Crystal  Symmetry  Method  Remark  Result
Ag2Zn6TaSc5Cs2  Cmm2  ML-DFT-r2SCAN  -  estimated electronic band gap 0.00 eV
SrBe2Si2O7  Pmn21  ML-DFT-HSE06  -  estimated electronic band gap 7.57 eV
AuHf3Si3(001)  C2/m  ML-RPBE  -  adsorption energy of atomic hydrogen at the GGA-RPBE level -0.25 eV
HoRh(100) [Pm-3m]/CsS(011) [Immm] interface  -  ML-r2SCAN+rVV10 with HSE06 band edges  this method failed a lab check; 4f levels left out  φBn 1.22 eV
interface of BaHf0.25Sn0.75O3 with CaZrO3, pseudomorphic on LaAlO3(001)  -  an ML model of a dielectric-dependent hybrid + spin-orbit coupling  this method failed a lab check  valence band discontinuity ΔEv (positive if higher in BaHf0.25Sn0.75O3) -0.24 eV
Sr3MgO4  Pmn2_1  ML-r2SCAN, averaged at 300 K, over all directions  -  average hole effective mass 2.55 m_0
crystalline RuN on amorphous HfO2 with 4.5 O/nm² between them  -  ML-DFT-r2SCAN  a learned potential made the glass; this method failed a lab check  effective work function 5.28 eV
PdGa on 4H-SiC(000-1)  -  ML-DFT-r2SCAN  -  interfacial energy σ 1.78 J/m²